Machine-learning estimates, not calculations

Compound  Symmetry  System  Method  Remark  Result
2H-AlN  -  Mn_Al-V_N pair  ML-HSE06  shallow levels aren't counted  +3/+2 level relative to the VBM 0.49 eV
4H-CSi  -  complex formed by silicon-site zinc and silicon-site vanadium  ML-HSE06  shallow levels aren't counted  (−3/−2) triple acceptor level above the valence band 3.14 eV
BAs  F-43m  migration of interstitial Si, zinc-blende, charge 0  ML-r2SCAN  -  migration enthalpy 1.22 eV
orthorhombic Si2N2O  -  interstitial Be atom adjacent to substitutional Ag on the Si site  ML-predicted HSE06  shallow levels aren't counted  ε(0/-1) referenced to the valence band edge 2.97 eV
zinc-blende GaAs  -  O at an As site paired with interstitial Ni  ML-estimated HSE06  shallow levels aren't counted  thermodynamic charge transition level (+1/-1) from the valence band 0.9 eV
m-ZrO2  -  Nb_Zr-Nb_Zr complex  estimated HSE06  -  energy gain upon Nb_Zr(0) + Nb_Zr(0) → Nb_Zr–Nb_Zr(0) 0.12 eV
InGaZnO4  P2/m  aluminum in place of one indium atom paired with calcium replacing an indium atom, an ordered alloy  surrogate HSE06  -  binding energy (positive if they attract) (Al_In(0) + Ca_In(0) → Al_In–Ca_In(0)) 0.29 eV
rhombohedral LaAlO₃  -  indium replacing aluminum complexed with interstitial vanadium  ML-predicted hybrid DFT (HSE06)  -  Eb for (In_Al-vanadiumᵢ) (q = +3) formed from In_Al (q = 0) + vanadiumᵢ (q = +3) (positive = bound) 0.17 eV
SiGe  -  diffusing Mn interstitials in charge state +2, ordered zinc-blende  ML-predicted r2SCAN  -  long-range migration barrier 0.76 eV
silicon  -  nearest-neighbor pair of a Ga_Si substitution and silver substituting for silicon  ML-predicted HSE06  shallow levels aren't counted  position of the +1/0 level above the VBM 0.12 eV
wurtzite BeO  -  Cd on Be's site next to interstitial F  ML-predicted HSE06  -  pair binding energy (Cd_Be(0) + F_i(-1) → Cd_Be–F_i(-1)) 0.7 eV
cubic Sc2O3  Ia-3  complex of C replacing an O atom and Mg at a Sc site  estimated HSE06  -  binding energy (positive if they attract) (C_O(-2) + Mg_Sc(-1) → C_O–Mg_Sc(-3)) -0.75 eV
theta-Al2O3  C2/m  first-neighbour pair formed by C at a site normally held by O and the Mg_Al substitutional defect  ML-predicted HSE06  shallow levels aren't counted  +4/+3 charge-state transition energy above the VBM 0.65 eV
2H-WSe2  -  Fe_W-N_Se pair  estimated HSE06  -  binding energy at E_F = the valence band's top 0.11 eV
HfO2  Pca21  Ca on Hf's site next to W on Hf's site  ML-HSE06  -  binding energy (positive if they attract) (Ca_Hf(-2) + W_Hf(0) → Ca_Hf–W_Hf(-2)) 0.11 eV
rock-salt MgO  -  N_O-Zr_Mg pair  ML-estimated HSE06  -  energy gain upon N_O(-1) + Zr_Mg(+2) → N_O–Zr_Mg(+1) 1.9 eV
bixbyite In2O3  -  Be on In's site next to interstitial Cr  ML-predicted HSE06  -  neutral complex dissociation energy 2.94 eV
C-type Y2O3  -  As on Y's site next to interstitial Cl  ML-estimated HSE06  -  binding energy (positive if they attract) (As_Y(+2) + Cl_i(-1) → As_Y–Cl_i(+1)) 1.5 eV
beta-Ga2O3  -  interstitial H atom directly beside an extra N atom between lattice sites  estimated HSE06  -  binding energy of the pair in charge state +2 0 eV
wurtzite GaN  -  complex of Re replacing a Ga atom and a H interstitial  ML-HSE06  shallow levels aren't counted  transition level above valence band (0/-1) 3.18 eV
β-Si3N4  -  C_i with charge -2  ML-predicted HSE06  -  rate-limiting migration barrier 1.07 eV
diamond-cubic Ge  Fd-3m  C on Ge's site next to interstitial N  ML-predicted HSE06  -  binding energy (positive if they attract) (C_Ge(0) + N_i(+1) → C_Ge–N_i(+1)) 0.94 eV
Cu2O  Pn-3m  Ag on Cu's site next to Sc on Cu's site  ML-predicted HSE06  -  Fermi-level-dependent binding energy at the valence band's top 0.02 eV
cubic diamond (C)  -  first-neighbour pair formed by Li at an interstitial site and the Pt_C substitutional defect  ML-estimated HSE06  -  binding energy of the complex formed via Pt_C(0) + Li_i(+1) → Pt_C–Li_i(+1) 1.58 eV
GeO2  P42/mnm  migration of interstitial Pd, rutile, charge 0  surrogate r2SCAN  -  diffusion barrier 0.37 eV
alpha-quartz SiO2  -  F-on-O substitution and Re occupying one Si site on neighbouring sites  surrogate HSE06  shallow levels aren't counted  CBM-referenced depth of ε(+1/0) 3.58 eV
fluorite CeO2  -  In on Ce's site next to interstitial Ni  ML-predicted HSE06  -  binding energy, neutral complex from neutral partners 2.86 eV
HfZrO4  -  +1 state of diffusing Au interstitials, ordered ferroelectric  ML-r2SCAN  -  migration barrier 1.23 eV
zinc-blende ZnTe  -  vacancy-mediated Sn_Zn (V_Zn partner) carrying total charge -2  estimated HSE06  -  migration enthalpy 1.51 eV
A-type La2O3  -  C atom occupying a La site next to Ga on the La site  surrogate HSE06  -  energy gain upon C_La(-5) + Ga_La(0) → C_La–Ga_La(-5) 0.66 eV
zinc-blende ZnS  -  substitutional Al on the Zn site paired with the W_Zn substitutional defect at nearest-neighbour distance  ML-predicted HSE06  shallow levels aren't counted  +3/+2 charge-state transition energy above the VBM 1.16 eV
2H-MoS2  P63/mmc  Y in place of one Mo atom beside As on the Mo site  estimated HSE06  -  association energy for As_Mo(-1) + Y_Mo(-2) → As_Mo–Y_Mo(-3) -0.36 eV